Every entry in this file is a machine-learned estimate of what the listed functional would return, not a calculated or measured result. Some random noise has been added.

System: substitutional vanadium and one Cd atom in place of a host Ge atom in adjacent positions in the germanium lattice; functional: estimated HSE06; defect-pair binding energy (all species neutral, positive for attraction): 0.8 eV.
If estimated HSE06 is used for the Y_Ge substitutional defect and one Ni atom in place of a host Si atom in adjacent positions in the SiGe, ordered as zinc blende (the real alloy is random) lattice, the resulting pair binding energy (energy of the isolated neutral defects minus that of the neutral pair) is 2.0 eV.
Estimated HSE06 predicts the defect-defect binding energy for Sb substituting for Ge with substitutional Na on the Si site as its nearest neighbour in SiGe (remark: all defects neutral) to be 1.5 eV.
At the estimated HSE06 level, the binding energy (separated minus paired, all defects neutral) for substitutional S next to As occupying one Ge site in Ge is 1.3 eV.
The value we adopt for the estimated HSE06 neutral-state binding energy of the nearest-neighbour pair of B occupying one Ge site and one Sc atom in an interstitial position in SiGe, ordered as zinc blende (the real alloy is random) is about 1.6 eV.
